CaY3Bi4 (P2/c, #13) | ML-r²SCAN+rVV10 | ε2 at 633 nm 9
ordered SrHf4Mg7Se3.5S0.5 (Pm, #6) | ML-DFT-r2SCAN | ε2 at 633 nm 16